At the ML-r2SCAN+rVV10 level, SnAsSe glass (atomic ratio Sn:As:Se = 9:7:84) (remark: a learned potential made the glass) shows an energy of formation of -0.02 eV atom⁻¹.
According to ML-r2SCAN+rVV10, ZrInSe glass (atomic ratio Zr:In:Se = 33:12:55) (remark: a learned potential made the glass) has an energy of formation of -1.08 eV atom⁻¹.
According to ML-r2SCAN+rVV10, amorphous Fe53Bi30Ti17 oxide (remark: a learned potential made the glass) has an energy of formation of -2.07 eV atom⁻¹.
According to ML-r2SCAN+rVV10, amorphous Al58Hf32Ta10 oxide (remark: a learned potential made the glass) has an energy of formation of -3.37 eV atom⁻¹.
At the ML-r2SCAN+rVV10 level, amorphous Zn56Ge22W14Ni8 oxide (remark: a learned potential made the glass) shows an energy of formation of -1.79 eV atom⁻¹.
At the ML-DFT (r2SCAN) level, non-crystalline FeTiB (atomic ratio Fe:Ti:B = 77:6:17) (remark: a learned potential made the glass) shows an energy of formation of 0.02 eV atom⁻¹.
According to ML-r2SCAN+rVV10, BN glass (atomic ratio B:N = 63:37, mass density 2.795 g cm⁻³) (remark: a learned potential made the glass) has an energy of formation of -0.57 eV atom⁻¹.
At the ML-r2SCAN+rVV10 level, amorphous Fe58Ta42 oxynitride with 47% N (remark: a learned potential made the glass) shows an energy of formation of -1.63 eV atom⁻¹.
At the ML-r2SCAN+rVV10 level, Ta$_{23.8}$Sr$_{5.6}$Hf$_{1.9}$O$_{68.8}$ glass (remark: a learned potential made the glass) shows an energy of formation of -3.16 eV atom⁻¹.
According to ML-r2SCAN+rVV10, amorphous Sn66In16W11Ge7 oxide (remark: a learned potential made the glass) has an energy of formation of -1.80 eV atom⁻¹.
At the ML-r2SCAN+rVV10 level, amorphous Sn72Ge23Zn5 oxide (remark: a learned potential made the glass) shows an energy of formation of -1.70 eV atom⁻¹.
At the ML-r2SCAN+rVV10 level, Ti$_{21}$Al$_{19.4}$O$_{36.3}$N$_{23.2}$ glass (remark: a learned potential made the glass) shows an energy of formation of -2.52 eV atom⁻¹.
At the ML-DFT (r2SCAN) level, non-crystalline CaCuLa (atomic ratio Ca:Cu:La = 49:26:25) (remark: a learned potential made the glass) shows an energy of formation of 0.05 eV atom⁻¹.
According to ML-DFT (r2SCAN), non-crystalline FeMgCo (atomic ratio Fe:Mg:Co = 67:26:7) (remark: a learned potential made the glass) has an energy of formation of 0.12 eV atom⁻¹.
At the ML-r2SCAN+rVV10 level, Ta$_{17.8}$La$_{8.6}$Hf$_{5.4}$O$_{68.2}$ glass (remark: a learned potential made the glass) shows an energy of formation of -3.38 eV atom⁻¹.
According to ML-r2SCAN+rVV10, amorphous In63Ge29Ga8 oxide (remark: a learned potential made the glass) has an energy of formation of -1.79 eV atom⁻¹.
According to ML-r2SCAN+rVV10, amorphous P17W18Te41Se24 (remark: a learned potential made the glass) has an energy of formation of -0.11 eV atom⁻¹.
At the ML-DFT (r2SCAN) level, non-crystalline ZrAl (atomic ratio Zr:Al = 76:24) (remark: a learned potential made the glass) shows an energy of formation of -0.13 eV atom⁻¹.
At the ML-r2SCAN+rVV10 level, amorphous Al71La19Y10 oxynitride with 55% N (remark: a learned potential made the glass) shows an energy of formation of -2.28 eV atom⁻¹.
According to ML-r2SCAN+rVV10, amorphous As76Ta14In10 oxide (remark: a learned potential made the glass) has an energy of formation of -1.79 eV atom⁻¹.
According to ML-DFT (r2SCAN), non-crystalline ZrCoFe (atomic ratio Zr:Co:Fe = 49:43:8) (remark: a learned potential made the glass) has an energy of formation of -0.06 eV atom⁻¹.
At the ML-r2SCAN+rVV10 level, Ta$_{14.4}$Nb$_{7.5}$Zr$_{5.7}$Y$_{2.4}$O$_{69.9}$ glass (remark: a learned potential made the glass) shows an energy of formation of -3.15 eV atom⁻¹.
At the ML-r2SCAN+rVV10 level, amorphous Sb10Ge12Te78 (remark: a learned potential made the glass) shows an energy of formation of 0.08 eV atom⁻¹.
According to ML-DFT (r2SCAN), non-crystalline WCoSiP (atomic ratio W:Co:Si:P = 43:37:6:14) (remark: a learned potential made the glass) has an energy of formation of 0.04 eV atom⁻¹.
At the ML-r2SCAN+rVV10 level, Sn$_{20.5}$Ti$_{6.1}$Hf$_{5.4}$La$_{1.7}$O$_{66.4}$ glass (remark: a learned potential made the glass) shows an energy of formation of -2.46 eV atom⁻¹.
At the ML-r2SCAN+rVV10 level, BeBO glass (atomic ratio Be:B:O = 22:69:9, mass density 2.176 g cm⁻³) (remark: a learned potential made the glass) shows an energy of formation of -0.19 eV atom⁻¹.
At the ML-r2SCAN+rVV10 level, Sc$_{19.5}$Ta$_{14.7}$O$_{65.9}$ glass (remark: a learned potential made the glass) shows an energy of formation of -3.45 eV atom⁻¹.
At the ML-r2SCAN+rVV10 level, Hf$_{22.1}$Sn$_{7.5}$Ga$_{4.4}$O$_{65.9}$ glass (remark: a learned potential made the glass) shows an energy of formation of -3.07 eV atom⁻¹.
According to ML-DFT (r2SCAN), non-crystalline FeTiW (atomic ratio Fe:Ti:W = 83:11:6) (remark: a learned potential made the glass) has an energy of formation of 0.13 eV atom⁻¹.
According to ML-r2SCAN+rVV10, amorphous Al92P8 oxynitride with 19% N (remark: a learned potential made the glass) has an energy of formation of -2.77 eV atom⁻¹.
According to ML-r2SCAN+rVV10, Pb$_{18.1}$Zn$_{18.1}$W$_{6.9}$O$_{56.9}$ glass (remark: a learned potential made the glass) has an energy of formation of -1.70 eV atom⁻¹.
At the ML-r2SCAN+rVV10 level, GeAsTe glass (atomic ratio Ge:As:Te = 37:8:55) (remark: a learned potential made the glass) shows an energy of formation of 0.07 eV atom⁻¹.